Estimates for ideal, clean interfaces

| formula | method | remark | work of separation W_sep [J m-2] |
|---|---|---|---|
| OsO2(101)/Ti(0001) interface | estimated r2SCAN+rVV10 | this method has passed no lab check, and failed one on pairs that react | 6.72 |
| F-43m DyNiSb(110) on Immm Na2PtO2(001) | estimated r2SCAN+rVV10 | - | 1.24 |
| hexagonal Co(0001)/hexagonal Tl(10-10) interface | estimated r2SCAN+rVV10 | - | 1.99 |
| rhombohedral Ti5Al2C3(0001)/tetragonal WB(001) interface | estimated r2SCAN+rVV10 | - | 5.3 |
| P-3m1 Ta2C(10-10) on P-62m TaN(10-10) | estimated r2SCAN+rVV10 | - | 5.61 |
| orthorhombic Co2Si(101)/orthorhombic NbB(010) interface | estimated r2SCAN+rVV10 | - | 5.25 |
| tetragonal YSi2(103)/rhombohedral AgInO2(01-12) interface | estimated r2SCAN+rVV10 | this method failed a lab check: work of separation | 1.41 |
| Fm-3m InTe(111) on Im-3m W(110) | estimated r2SCAN+rVV10 | - | 2.18 |
| Pm-3m AuZn(110) on P-6m2 NbN(10-11) | estimated r2SCAN+rVV10 | - | 3.02 |
| cubic HfC(100)/trigonal HfTe2(0001) interface | estimated r2SCAN+rVV10 | - | 0.67 |
| cubic BeTe(100)/cubic BN(100) interface | estimated r2SCAN+rVV10 | - | 1.83 |
| hexagonal TiSe(10-10)/trigonal SnSe2(0001) interface | estimated r2SCAN+rVV10 | this method failed a lab check: work of separation | 0.29 |